Estimated by a model fitted to DFT

ML-predicted hybrid DFT (HSE06) run on beta-silicon carbide, O-Cu pair (O_C–Cu_i) finished: association energy (positive if bound) for O_C[2+] + Cu_i[+] ⇌ (O_C-Cu_i)[3+] = -0.91 eV
ML-estimated hybrid DFT (HSE06) run on wurtzite gallium nitride, Li-Si pair (LiGa–SiN) finished: association energy (positive if bound) for Li_Ga[0] + Si_N[2+] ⇌ (Li_Ga-Si_N)[2+] = 5.14 eV